Predictions of a model fitted to DFT for materials that may not exist (not first-principles results):

ML-DFT-r2SCAN gives the amorphous SiO2/HfO2 interface modified by an oxide layer of 75 at.% W and 25 at.% Pr on a cation basis (remark: a learned potential made the glass; this method failed a lab check; the HfO2 is largely crystalline) a threshold voltage shift of -0.31 V.